At the ML-r2SCAN level, Na3SbS4(001) (I-42m) shows an ionization energy of 5.58 eV.